Surrogate-model predictions

monoclinic HfO2, Hf monovacancy immediately neighbouring Ni substituting for Hf by surrogate HSE06 (remark: shallow levels aren't counted) => 0/-1 transition level relative to the CBM (downward) 4.16 eV
zinc-blende SiC, interstitial Cl next to interstitial Cl by estimated HSE06 (remark: shallow levels aren't counted) => CBM-referenced depth of ε(+2/0) 0.76 eV